glassy Ge–Te–Se (20 at.% Ge, 67 at.% Te and 13 at.% Se) by ML-r2SCAN+rVV10 (remark: a learned potential made the glass) => density 5.3 g/cm³
glassy strontium zinc magnesium oxide (Sr0.6Zn0.21Mg0.19O) by ML-r2SCAN+rVV10 (remark: a learned potential made the glass) => density 4.4 g/cm³
glassy Ga–Ge–Se (26 at.% Ga, 47 at.% Ge and 27 at.% Se) by ML-r2SCAN+rVV10 (remark: a learned potential made the glass) => density 5.1 g/cm³
glassy Ge–Sb–Te (22 at.% Ge, 9 at.% Sb and 69 at.% Te) by ML-r2SCAN+rVV10 (remark: a learned potential made the glass) => density 5.5 g/cm³
amorphous Ba88Zr12 oxide by ML-r2SCAN+rVV10 (remark: a learned potential made the glass) => density 5.4 g/cm³
amorphous Sn58Ti42 oxide by ML-r2SCAN+rVV10 (remark: a learned potential made the glass) => density 5.6 g/cm³
glassy Bi–Te (18 at.% Bi and 82 at.% Te) by ML-r2SCAN+rVV10 (remark: a learned potential made the glass) => density 6.1 g/cm³
glassy germanium tungsten lanthanum oxide (W/(Ge+W+La) = 0.09, La/(Ge+W+La) = 0.08) by ML-r2SCAN+rVV10 (remark: a learned potential made the glass) => density 4.2 g/cm³
glassy tantalum niobium lanthanum oxide (Nb/(Ta+Nb+La) = 0.18, La/(Ta+Nb+La) = 0.08) by ML-r2SCAN+rVV10 (remark: a learned potential made the glass) => density 6.8 g/cm³
amorphous Al82Sc18 oxynitride with 19% N by ML-r2SCAN+rVV10 (remark: a learned potential made the glass) => density 3.2 g/cm³
glassy germanium hafnium oxide (Ge0.64Hf0.36O2) by ML-r2SCAN+rVV10 (remark: a learned potential made the glass) => density 5.8 g/cm³
glassy potassium magnesium zinc oxide (Mg/(K+Mg+Zn) = 0.23, Zn/(K+Mg+Zn) = 0.06) by ML-r2SCAN+rVV10 (remark: a learned potential made the glass) => density 3.1 g/cm³
melt-quenched amorphous Zr–Ta–Cr–B (70 at.% Zr, 8 at.% Ta, 8 at.% Cr and 14 at.% B) by ML-r²SCAN (remark: a learned potential made the glass) => density 7.1 g/cm³
glassy silicon strontium aluminum oxide (Sr/(Si+Sr+Al) = 0.11, Al/(Si+Sr+Al) = 0.11) by ML-r2SCAN+rVV10 (remark: a learned potential made the glass) => density 2.6 g/cm³
glassy tungsten boron oxide (B/(W+B) = 0.23) by ML-r2SCAN+rVV10 (remark: a learned potential made the glass) => density 4.9 g/cm³
amorphous Fe62B29Nb4Ge5 by ML-r²SCAN (remark: a learned potential made the glass) => density 7.3 g/cm³
glassy Sb–Te–S (44 at.% Sb, 47 at.% Te and 9 at.% S) by ML-r2SCAN+rVV10 (remark: a learned potential made the glass) => density 5.7 g/cm³
amorphous Ca43La46Ti11 by ML-r²SCAN (remark: a learned potential made the glass) => density 3.8 g/cm³
glassy HfLaAlON (17.1 at.% Hf, 14.5 at.% La, 11.1 at.% Al, 26.9 at.% O and 30.4 at.% N) by ML-r2SCAN+rVV10 (remark: a learned potential made the glass) => density 7.1 g/cm³
glassy Ge–Si–Sb–Te (46 at.% Ge, 9 at.% Si, 18 at.% Sb and 27 at.% Te) by ML-r2SCAN+rVV10 (remark: a learned potential made the glass) => density 5.3 g/cm³
amorphous Si59Ni25Ti16 oxynitride with 25% N by ML-r2SCAN+rVV10 (remark: a learned potential made the glass) => density 3.2 g/cm³
glassy tantalum lanthanum oxide (La/(Ta+La) = 0.07) by ML-r2SCAN+rVV10 (remark: a learned potential made the glass) => density 7.4 g/cm³
amorphous Ge16As84 by ML-r2SCAN+rVV10 (remark: a learned potential made the glass) => density 4.8 g/cm³
amorphous Ti55Zn45 oxide by ML-r2SCAN+rVV10 (remark: a learned potential made the glass) => density 4.6 g/cm³
glassy Ge–Si–Sb–Se (5 at.% Ge, 4 at.% Si, 30 at.% Sb and 61 at.% Se) by ML-r2SCAN+rVV10 (remark: a learned potential made the glass) => density 4.9 g/cm³
glassy HfLaON (28.7 at.% Hf, 13.5 at.% La, 17.9 at.% O and 39.9 at.% N) by ML-r2SCAN+rVV10 (remark: a learned potential made the glass) => density 8.7 g/cm³
glassy Ir–Sb–Se–S (23 at.% Ir, 20 at.% Sb, 52 at.% Se and 5 at.% S) by ML-r2SCAN+rVV10 (remark: a learned potential made the glass) => density 6.9 g/cm³
amorphous La41Ge26Hf17Y16 oxide by ML-r2SCAN+rVV10 (remark: a learned potential made the glass) => density 6.2 g/cm³
glassy Ga–Si–Se (22 at.% Ga, 31 at.% Si and 47 at.% Se) by ML-r2SCAN+rVV10 (remark: a learned potential made the glass) => density 4.0 g/cm³
melt-quenched amorphous Mn–Hf–B (58 at.% Mn, 30 at.% Hf and 12 at.% B) by ML-r²SCAN (remark: a learned potential made the glass) => density 9.5 g/cm³
amorphous Zn63Ni20Ge17 oxide by ML-r2SCAN+rVV10 (remark: a learned potential made the glass) => density 5.3 g/cm³
glassy lanthanum hafnium niobium oxide (Hf/(La+Hf+Nb) = 0.2, Nb/(La+Hf+Nb) = 0.08) by ML-r2SCAN+rVV10 (remark: a learned potential made the glass) => density 6.7 g/cm³